Estimates, from a fitted model

# ML-estimated thermal conductivity λ [W/mK]
AlCuGd = 15
GdNaSe4Si = 1.0
Cd8Sn3Ge = 23
FeP3 = 18
Br7RbY2 = 0.68
Cd2Sn = 38
Sc0.19Yb1.81Si2O7 = 4.2
Ta0.06Nb0.94AlO4 = 1.9
Bi3S10Sr4Yb = 0.73
Ir0.7Y0.3SnAs2 = 2.2
AsCoRbS3 = 1.2
Sc0.94Yb1.06Si2O7 = 4.8
Ca2Cl16RuTe2 = 0.71
BiLiTe2 = 0.70
CoFeTm = 13
BBrS0.96Se0.04 = 3.4